Estimates, from a fitted model

For each compound: ML-estimated atomic volume Ω [Å³]; ML-estimated melting temperature T_m [K]
Mg₂AlCO₃F₅ | 10.89 1231
NaMn₃F₇ | 12.98 1195
LiSn5H9Rh2O12 (space group P21/c) | 11.85 789
Pb₅Ga₂ | 27.5 492
P₃H₇PtC₆S | 13.22 499
Na₂CoN₂O₆ | 12.16 643
ScAsO₄·H₂O | 10.86 1127
Se₂F | 22.0 508
NiC₆ON₂H₆I | 12.69 681
ZrTeO | 20.5 1771
Li3InS3 | 19.74 1212
Rb₃Cu₂Bi₅Se₁₀ | 28.8 987
KAlPO₄F | 12.09 1416
Tl₄BRuO₆ | 17.50 985
AgRh₃ | 14.42 1698
Cs4Pd3Cl10 | 32.2 693